# Output of a DFT surrogate (not first-principles results)

Q: What does ML-r2SCAN+U give for tetragonal Al5Cu3Sb3W2O24 (I41md)?
A: The bulk modulus is 220 GPa.

Q: What does ML-DFT (r2SCAN) give for orthorhombic MoOsSe4 (Cmmm)?
A: The bulk modulus is 56 GPa.

Q: What does ML-r2SCAN+D4 give for cubic Y6Ta2Pd2Se7S4 (F-43m)?
A: The bulk modulus is 71 GPa.

Task: estimate the ML-DFT (r2SCAN) result for MnCrN (P63/mmc).
Answer: bulk modulus 140 GPa

Q: What does ML-DFT (r2SCAN) give for monoclinic CdSi3ON4 (C2/m)?
A: The bulk modulus is 170 GPa.

Q: What does ML-DFT (r2SCAN) give for monoclinic PdIn4Nb5O20 (P2/c)?
A: The bulk modulus is 171 GPa.

Task: estimate the ML-DFT (r2SCAN) result for trigonal Hf12N13 (P31m).
Answer: bulk modulus 259 GPa

Task: estimate the ML-DFT (r2SCAN) result for tetragonal Mg5Au3 (I4/mcm).
Answer: bulk modulus 72 GPa

Q: What does ML-r2SCAN+rVV10 give for monoclinic Ba2In3Bi2 (C2/m)?
A: The bulk modulus is 33.5 GPa.

Q: What does ML-DFT (r2SCAN) give for orthorhombic Sr2Ni5Zn5 (Pmmm)?
A: The bulk modulus is 95 GPa.

Task: estimate the ML-DFT (r2SCAN) result for monoclinic Sc2TaN3 (C2/m).
Answer: bulk modulus 264 GPa

Q: What does ML-r2SCAN+U give for rhombohedral PbNi37O38 (R-3)?
A: The bulk modulus is 210 GPa.